A fitted model's guesses for materials that may not exist (not calculations)

[ML-r2SCAN] Al3Ge4Ta2NbO20 (space group Pbam, orthorhombic): formation energy = -2.63 eV atom⁻¹
[ML-r²SCAN+rVV10] C3H4N6O (space group P21/c, monoclinic): formation energy = 0.00 eV atom⁻¹
[ML-r²SCAN+rVV10] RbPbIrCl6 (space group P-31c, trigonal): formation energy = -1.28 eV atom⁻¹
[ML-HSE06+D3] SnSbSe2Cl (space group C2/m, monoclinic): formation energy = -0.53 eV atom⁻¹